Every entry in this file is a machine-learned estimate of what the listed functional would return, not a calculated or measured result. Some random noise has been added.

The pair binding energy that ML-estimated HSE06 assigns to the V_Al defect paired with Mg occupying one La site at nearest-neighbour distance in LaAlO3 (R-3c) (remark: all defects neutral) is -0.16 eV.
If ML-estimated HSE06 is used for one B atom adsorbed on the sheet and an adsorbed B atom in adjacent positions in the monolayer MoTe2 lattice, the resulting binding energy (separated minus paired, all defects neutral) is about -0.5 eV.
The pairing energy (isolated neutral defects minus neutral pair, positive if bound) obtained with ML-estimated HSE06 for the first-neighbour pair formed by Sc at a site normally held by Ce and the In_Ce substitutional defect in fluorite CeO2 is 0.7 eV.
With the ML-estimated HSE06 functional, the defect-defect binding energy for one Cl atom in place of a host C atom with the Au_Si substitutional defect as its nearest neighbour in 3C-SiC (remark: all defects neutral) works out to 4.2 eV.
For a defect pair in SnO2 with an extra Ti atom between lattice sites next to vanadium at a site normally held by Sn, ML-estimated HSE06 gives the neutral binding energy (referenced to the two isolated neutral defects, positive if pairing is favoured) as 2.13 eV.
The ML-estimated HSE06 prediction for the binding energy (separated minus paired, all defects neutral) of Sc on the W sublattice in the first coordination shell of an extra N atom on the monolayer in monolayer WSe2 is 1.1 eV.
Going by ML-estimated HSE06, the pairwise binding energy for Mn on the Ge sublattice and the N interstitial in adjacent positions in the rutile GeO2 lattice (remark: all defects neutral) should be about 2.1 eV.
Estimated defect-defect binding energy for zinc-blende InP with Ge substituting for In sitting right next to interstitial Al (remark: all defects neutral) (ML-estimated HSE06): about 0.1 eV.
Q: What is the ML-estimated HSE06 binding energy (neutral pair relative to its separate neutral parts, positive if bound) for a single Zn interstitial trapped at the Zn monovacancy in ZnS? A: 6.2 eV.
For the binding energy (cost of moving the two defects far apart, all species neutral) for a single Sn vacancy as a nearest neighbour of a single Si atom replacing O in SnO, the ML-estimated HSE06 value is about 2.7 eV.
Checked the ML-estimated HSE06 neutral binding energy (referenced to the two isolated neutral defects, positive if pairing is favoured) for N at a site normally held by O immediately neighbouring As substituting for O in tetragonal SrTiO3 and got about 1.1 eV.
Density functional theory with ML-estimated HSE06 puts the pair stabilization energy (energy saved by combining two neutral defects into a neutral complex) for the first-neighbour pair formed by Sb on the N sublattice and a vacancy on the N sublattice in bulk hexagonal BN at 2.0 eV.
The ML-estimated HSE06 prediction for the neutral binding energy (referenced to the two isolated neutral defects, positive if pairing is favoured) of one Al atom in an interstitial position and a single Si atom replacing In in adjacent positions in the InP lattice is -0.1 eV.
